# Estimates from a network trained on simulations for real and hypothetical materials (not simulated directly)

crystal & symmetry & case & theory & median speed of heat-carrying phonons [km s⁻¹] \\
\hline
triclinic BeSnSN$_{3}$ & P$\bar{1}$ & T/K = 300 & ML-DFT-r2SCAN & 3.0 \\
monoclinic Y$_{2}$ZrMnCd$_{2}$S$_{10}$ & Cm & T/K = 300 & ML-DFT-r2SCAN & 2.2 \\